Output of a DFT surrogate for real and hypothetical materials (not simulated directly)

ML-r²SCAN run on melt-quenched amorphous Ta₁₂.₅Zr₇.₇Si₇.₁Al₄.₈O₆₇.₉ (remark: a learned potential made the glass) finished: DC dielectric constant = 12.9
ML-r2SCAN+rVV10 with HSE06 band edges run on I-42m Zr3GeO8(001) on Pm-3m SrTiO3(100) finished: valence band lineup (Zr₃GeO₈ measured from SrTiO₃) = -0.96 eV
ML-GW (G0W0 from r2SCAN) run on Ag2Al2TeSe3 (C2) finished: estimated energy gap = 2.49 eV
ML-r2SCAN+rVV10 with HSE06 band edges run on P63/mmc MoTe2(0001) on R-3m KTbS2(0001) (remark: 4f levels left out) finished: valence band lineup (MoTe₂ measured from KTbS₂) = -0.68 eV
ML-r2SCAN+rVV10 run on NdSeBi3 (Pbcm), (110) surface finished: work function = 4.11 eV
ML-r²SCAN run on LaMg₆Sc₂ (P6/mmm) finished: estimated energy gap = 0.00 eV
ML-r2SCAN+U and HSE06 run on SrLaFeVO6 (P1) finished: static dielectric constant κ = 39.2
ML-r²SCAN run on LuMn₂Ti₄(001) slab (I4/mmm) finished: work function = 3.11 eV